Neural-network predictions (not simulated directly).

GaSb0.5P0.5/Cd0.5625Zn0.4375S heterojunction on a (001) GaAs substrate / ML-HSE06 + SOC (remark: this method failed a lab check) / conduction-band edge of Zn0.4375Cd0.5625S above that of GaP0.5Sb0.5: -0.60 eV
CdSe0.125S0.875/GaSb0.9375As0.0625 heterojunction on a (001) InP substrate / ML-HSE06 + SOC (remark: this method failed a lab check) / conduction-band edge of GaAs0.0625Sb0.9375 above that of CdS0.875Se0.125: 0.75 eV
GaSb0.25As0.75/GaSb0.5As0.5 heterojunction on a (001) InP substrate / ML-HSE06 + SOC (remark: this method failed a lab check) / conduction-band edge of GaAs0.5Sb0.5 above that of GaAs0.75Sb0.25: 0.20 eV
In0.3125Al0.5Ga0.1875As/In0.5Al0.25Ga0.25As0.3125P0.6875 heterojunction on a (001) InP substrate / ML-HSE06 + SOC (remark: this method failed a lab check) / conduction-band edge of In0.5Al0.25Ga0.25As0.3125P0.6875 above that of In0.3125Al0.5Ga0.1875As: 0.01 eV
In0.0625Al0.6875Ga0.25As/GaAs0.1875P0.1875Sb0.625 heterojunction on a (001) GaAs substrate / ML-HSE06 + SOC (remark: this method failed a lab check) / conduction-band edge of GaAs0.1875P0.1875Sb0.625 above that of In0.0625Al0.6875Ga0.25As: 0.01 eV
In0.1875Ga0.8125As0.0625Sb0.9375/AlSb0.8125As0.1875 heterojunction on a (001) Al0.875Ga0.125Sb substrate / ML-HSE06 + SOC (remark: this method failed a lab check) / conduction-band edge of AlAs0.1875Sb0.8125 above that of In0.1875Ga0.8125As0.0625Sb0.9375: 0.54 eV
In0.125Al0.5625Ga0.3125N/Al0.6875In0.3125N heterojunction on a (0001) Al0.1875Ga0.8125N substrate / ML-HSE06 + SOC (remark: this method failed a lab check) / conduction-band edge of In0.3125Al0.6875N above that of In0.125Al0.5625Ga0.3125N: -0.47 eV
In0.0625Al0.875Ga0.0625N/GaN heterojunction on a (0001) GaN substrate / ML-HSE06 + SOC (remark: this method failed a lab check) / conduction-band edge of GaN above that of In0.0625Al0.875Ga0.0625N: -0.89 eV
Al0.75In0.25P/GaP heterojunction on a (001) GaAs substrate / ML-HSE06 + SOC (remark: this method failed a lab check) / conduction-band edge of GaP above that of In0.25Al0.75P: 0.09 eV
GaP/Al0.25Ga0.75As0.875P0.125 heterojunction on a (110) GaP substrate / ML-HSE06 + SOC (remark: this method failed a lab check) / conduction-band edge of Al0.25Ga0.75As0.875P0.125 above that of GaP: -0.27 eV
Al0.125Ga0.875Sb/AlAs on InP(001) / ML-HSE06 + SOC (remark: this method failed a lab check) / conduction-band edge of AlAs above that of Al0.125Ga0.875Sb: -0.33 eV
In0.6875Al0.3125As0.0625Sb0.9375/AlAs0.0625Sb0.9375 on InP0.125Sb0.875(001) / ML-HSE06 + SOC (remark: this method failed a lab check) / conduction-band edge of AlAs0.0625Sb0.9375 above that of In0.6875Al0.3125As0.0625Sb0.9375: 0.37 eV
In0.125Ga0.875As/In0.75Al0.25P on GaAs(001) / ML-HSE06 + SOC (remark: this method failed a lab check) / conduction-band edge of In0.75Al0.25P above that of In0.125Ga0.875As: 0.36 eV
Al0.75In0.25P/Ga0.875In0.125P heterojunction on a (001) GaAs substrate / ML-HSE06 + SOC (remark: this method failed a lab check) / conduction-band edge of In0.125Ga0.875P above that of In0.25Al0.75P: 0.20 eV
Zn0.75Mg0.25O/Ga0.1875Al0.8125N heterojunction on a (0001) Al0.1875Ga0.8125N substrate / ML-HSE06 + SOC (remark: this method failed a lab check) / conduction-band edge of Al0.8125Ga0.1875N above that of Mg0.25Zn0.75O: 1.07 eV
In0.4375Al0.3125Ga0.25As/Al0.875In0.125As heterojunction on a (001) AlAs substrate / ML-HSE06 + SOC (remark: this method failed a lab check) / conduction-band edge of In0.125Al0.875As above that of In0.4375Al0.3125Ga0.25As: 0.24 eV
In0.75Ga0.25As0.8125Sb0.1875/In0.1875Ga0.8125P0.25Sb0.75 on GaSb(001) / ML-HSE06 + SOC (remark: this method failed a lab check) / conduction-band edge of In0.1875Ga0.8125P0.25Sb0.75 above that of In0.75Ga0.25As0.8125Sb0.1875: 0.58 eV
Ge0.90625Si0.09375/Ge0.25Si0.75 heterojunction on a (001) ZnSe substrate / ML-HSE06 + SOC (remark: this method failed a lab check) / conduction-band edge of Si0.75Ge0.25 above that of Si0.09375Ge0.90625: -0.48 eV
Al0.75Ga0.25As0.5625Sb0.4375/GaAs heterojunction on a (110) GaAs substrate / ML-HSE06 + SOC (remark: this method failed a lab check) / conduction-band edge of GaAs above that of Al0.75Ga0.25As0.5625Sb0.4375: 0.04 eV
Ga0.75Al0.25N/Zn0.75Cd0.25O heterojunction on a (0001) Mg0.125Zn0.875O substrate / ML-HSE06 + SOC (remark: this method failed a lab check) / conduction-band edge of Cd0.25Zn0.75O above that of Al0.25Ga0.75N: -1.13 eV
In0.25Al0.0625Ga0.6875As/In0.0625Al0.875Ga0.0625As heterojunction on a (001) In0.25Ga0.75As substrate / ML-HSE06 + SOC (remark: this method failed a lab check) / conduction-band edge of In0.0625Al0.875Ga0.0625As above that of In0.25Al0.0625Ga0.6875As: 0.46 eV
Cd0.3125Hg0.6875Te/Mg0.375Hg0.625Te heterojunction on a (001) CdTe substrate / ML-HSE06 + SOC (remark: this method failed a lab check) / conduction-band edge of Hg0.625Mg0.375Te above that of Hg0.6875Cd0.3125Te: 0.41 eV
Ga0.6875Al0.3125N/In0.3125Al0.25Ga0.4375N heterojunction on a (10−10) GaN substrate / ML-HSE06 + SOC (remark: this method failed a lab check) / conduction-band edge of In0.3125Al0.25Ga0.4375N above that of Al0.3125Ga0.6875N: -0.80 eV
Ga0.0625In0.9375As/GaAs heterojunction on a (001) InP substrate / ML-HSE06 + SOC (remark: this method failed a lab check) / conduction-band edge of GaAs above that of In0.9375Ga0.0625As: 0.38 eV
In0.875Ga0.125As0.25P0.75/In0.75Al0.25As0.25P0.75 heterojunction on a (001) InP substrate / ML-HSE06 + SOC (remark: this method failed a lab check) / conduction-band edge of In0.75Al0.25As0.25P0.75 above that of In0.875Ga0.125As0.25P0.75: 0.32 eV
In0.5625Ga0.4375P/In0.4375Al0.125Ga0.4375P on GaAs(001) / ML-HSE06 + SOC (remark: this method failed a lab check) / conduction-band edge of In0.4375Al0.125Ga0.4375P above that of In0.5625Ga0.4375P: 0.18 eV
In0.625Ga0.375As0.9375P0.0625/Al0.1875In0.8125P heterojunction on a (001) GaSb substrate / ML-HSE06 + SOC (remark: this method failed a lab check) / conduction-band edge of In0.8125Al0.1875P above that of In0.625Ga0.375As0.9375P0.0625: 0.63 eV
Al0.625Ga0.375As0.4375P0.5625/Ga0.8125Al0.1875As heterojunction on a (110) GaAs0.625P0.375 substrate / ML-HSE06 + SOC (remark: this method failed a lab check) / conduction-band edge of Al0.1875Ga0.8125As above that of Al0.625Ga0.375As0.4375P0.5625: 0.13 eV
GaP0.9375As0.0625/In0.125Al0.625Ga0.25P heterojunction on a (001) GaAs substrate / ML-HSE06 + SOC (remark: this method failed a lab check) / conduction-band edge of In0.125Al0.625Ga0.25P above that of GaAs0.0625P0.9375: -0.13 eV
InSb0.5625P0.4375/Ga0.625In0.375Sb heterojunction on a (110) In0.25Al0.75Sb substrate / ML-HSE06 + SOC (remark: this method failed a lab check) / conduction-band edge of In0.375Ga0.625Sb above that of InP0.4375Sb0.5625: 0.25 eV
Ga0.875In0.125As/AlSb0.25As0.75 heterojunction on a (001) GaAs substrate / ML-HSE06 + SOC (remark: this method failed a lab check) / conduction-band edge of AlAs0.75Sb0.25 above that of In0.125Ga0.875As: 0.18 eV
Ga0.0625Al0.9375P/In0.25Al0.25Ga0.5As0.8125Sb0.1875 heterojunction on a (001) In0.25Al0.75As substrate / ML-HSE06 + SOC (remark: this method failed a lab check) / conduction-band edge of In0.25Al0.25Ga0.5As0.8125Sb0.1875 above that of Al0.9375Ga0.0625P: 0.30 eV